Neural-network predictions for possibly hypothetical materials:

amorphous La0.56Hf0.3Zr0.14O1.72; ML-r2SCAN+rVV10 (remark: a learned potential made the glass); formation energy per atom (E_form): -3.75 eV/atom
amorphous Ge15S42Se22Te21; ML-r2SCAN+rVV10 (remark: a learned potential made the glass); formation energy per atom (E_form): -0.05 eV/atom
amorphous Fe76Bi24 oxide; ML-r2SCAN+rVV10 (remark: a learned potential made the glass); formation energy per atom (E_form): -1.80 eV/atom
CoYFeP metallic glass (atomic ratio Co:Y:Fe:P = 32:24:23:21); ML-r²SCAN (remark: a learned potential made the glass); formation energy per atom (E_form): -0.43 eV/atom